ScMg<sub>2</sub>Ag<sub>3</sub> (P4/mmm) by ML-r²SCAN -> estimated band gap with spin-orbit coupling 0.00 eV
LaP5 (P21) by ML-HSE -> estimated band gap with spin-orbit coupling 0.75 eV